# Neural-network predictions (not simulated directly)

[ML-r²SCAN+U] NiPtGeO6 (P-31c): Drude plasma energy ħΩ_p = 1.28 eV
[ML-r²SCAN+rVV10] BaCeAlS4 (P2_1/m): electron band mass = 9.2 m₀